| formula | symmetry | method | phonon free energy at 1000 K [meV atom⁻¹] |
|---|---|---|---|
| S3 Se2 Te3 Zn8 | P2$_1$ | ML-DFT-r2SCAN | -415 |
| MgZnRhPd | F-43m | ML-DFT-r2SCAN | -372 |
| As4 Fe1 Si4 | P1 | ML-DFT-r2SCAN | -277 |
| F6 Na2 Ti1 | P$\bar{3}$m1 | ML-DFT-r2SCAN | -300 |